Estimated by a model fitted to DFT

ML-estimated r2SCAN predicts that I_Si + V_Si complex in NiSi (orthorhombic) has a migration barrier of 1.82 eV. ML-estimated r2SCAN gives vacancy-assisted Fe on Si sites (with V_Si), q = +2 in Si (diamond-cubic) a migration enthalpy of 1.46 eV. ML-estimated r2SCAN predicts that C(As) diffusing via V(As) [+2] in zinc-blende AlAs has a migration enthalpy of 2.37 eV. ML-predicted r2SCAN gives B on interstitial sites in the -1 charge state in monoclinic ZrO2 a migration barrier of 1.68 eV. ML-estimated r2SCAN gives the -2 state of Li_C with a neighbouring V_C in C in Fd-3m (diamond-cubic) a migration energy of 7.3 eV. surrogate r2SCAN gives La interstitial carrying total charge +3 in zinc-blende BAs a hopping barrier for long-range diffusion of 2.35 eV. estimated r2SCAN gives As_Mo bound to a nearest-neighbour Mo vacancy in Mo (bcc) a migration barrier of 1.54 eV. estimated HSE06 predicts that C_Te–V_Te pair with charge 0 in CdTe (zinc-blende) has a migration barrier of 1.72 eV. ML-HSE06 predicts that vacancy-assisted As on O sites (with V_O) carrying total charge +3 in HfO2 (monoclinic) has a migration barrier of 2.74 eV. ML-HSE06 gives vacancy-assisted Fe on Ti sites (with V_Ti) in charge state -4 in rutile TiO2 a diffusion barrier of 1.78 eV. ML-r2SCAN gives Ge(Mg) diffusing via V(Mg), q = -2 in MgO (rock-salt) a diffusion barrier of 2.24 eV. ML-estimated r2SCAN gives the In interstitial [+3] in Cu2O in Pn-3m (cuprite) a long-range migration barrier of 0.56 eV. ML-predicted HSE06 predicts that migration of interstitial tantalum in SnO2 in P42/mnm (rutile, charge +1) has a migration barrier of 1.63 eV. estimated HSE06 gives substitutional N on the F sublattice diffusing with a F vacancy carrying total charge -1 in YF3 in Pnma (orthorhombic) an activation energy for migration of 0.86 eV. ML-estimated HSE06 gives Fe atom at an interstitial site in the +1 charge state in InGaZnO4 (ordered crystalline) a migration barrier of 0.43 eV. ML-estimated HSE06 predicts that Y_int [+3] in LiTaO3 in R3c (rhombohedral) has a migration barrier of 2.58 eV.